Approximate values: calculated results with some random noise added.

Question: For a Be contact on GaN(10-10) (remark: this method failed its lab check), what is the electron Schottky barrier in approximate r2SCAN with HSE06 band edges? Answer: about 0.85 eV.
We consider the a-MgO/GaAs heterojunction (remark: a learned potential made the glass; this method failed its lab check), for which the approximate r2SCAN with hybrid band edges conduction band offset (insulator minus the semiconductor) is about 1.09 eV.
Property: electron Schottky barrier; system: a ScSn2 contact on β-Ga2O3(001) (remark: this method failed its lab check); approximate r2SCAN with HSE06 band edges value: about -0.3 eV.
For the electron Schottky barrier of a Be contact on SiGe(001), approximate r2SCAN with HSE06 band edges yields about 0.5 eV.
As for amorphous Nb2O5 on InSb (remark: a learned potential made the glass; this method failed its lab check), the conduction band offset (insulator minus the semiconductor) with approximate r2SCAN with hybrid band edges comes out at about 1.98 eV.
As for a ScIr2 contact on 6H-SiC(0001) (remark: this method failed its lab check), the electron Schottky barrier with approximate r2SCAN with HSE06 band edges comes out at about 1.27 eV.
Entry for Pm-3m Sr3SnO(100) on I-43d Sc4C3(100) (remark: this method failed a lab check: a barrier's change between two metals on one substrate): approximate r2SCAN+rVV10 with HSE06 band edges electron Schottky barrier = 0.4 eV.
Method: approximate r2SCAN+rVV10 with HSE06 band edges; property: electron Schottky barrier; structure: CoS2(100)/Cs2S3(010) (remark: this method failed a lab check: a barrier's change between two metals on one substrate); value: 1.50 eV.
If approximate r2SCAN with HSE06 band edges is used for a V3Ge contact on 3C-SiC(001) (remark: this method failed its lab check), the resulting electron Schottky barrier is about 0.67 eV.
The approximate r2SCAN+rVV10 with HSE06 band edges functional places the electron Schottky barrier for the Ta2Se/1L-GeS junction (remark: this method failed a lab check: a barrier's change between two contacts, against spectra) at about 0.75 eV.
Result for a CoSi contact on Ga2AsSb(001) (remark: this method failed a lab check: a barrier's change between two contacts on one III–V crystal; this method failed a lab check: a barrier's change between two nitrides or other such compounds on Si or Ge), approximate r2SCAN with HSE06 band edges level, electron Schottky barrier: about 0.08 eV.
If approximate r2SCAN+rVV10 with HSE06 band edges is used for TaB2(10-12)/In4Sn3O12(01-1) (remark: this method failed a lab check: a barrier's change between two metals on one substrate), the resulting electron Schottky barrier is about 0.0 eV.
For a TaCr2 contact on β-Ga2O3(001) (remark: this method failed its lab check), approximate r2SCAN with HSE06 band edges gives the electron Schottky barrier as about 0.34 eV.
Entry for a Ni2P contact on GaN(0001) (remark: this method failed its lab check): approximate r2SCAN with HSE06 band edges electron Schottky barrier = 1.39 eV.
Result for Ni(001) on Y2Si2O7(110) (thortveitite structure), approximate r2SCAN+rVV10 with HSE06 band edges level, electron Schottky barrier: 2.6 eV.
With the approximate r2SCAN with HSE06 band edges functional, the electron Schottky barrier for a TaRh3 contact on InGaAs2(110) (remark: this method failed its lab check) works out to about 0.34 eV.
The value we adopt for the approximate r2SCAN+rVV10 with HSE06 band edges electron Schottky barrier of Pd(111) on SrO(001) (rock salt structure) is 2.92 eV.
Applied to TiN(001) deposited on BN(0001) (layered boron nitride structure), approximate r2SCAN+rVV10 with HSE06 band edges gives the electron Schottky barrier as 1.4 eV.
